Estimated by a model fitted to DFT

Crystal & Symmetry & Case & Method & Migration barrier [eV] \\
\hline
SiC & #216 & vanadium hopping between interstitial positions, 3C, charge state +2 & surrogate r²SCAN & 2.87 \\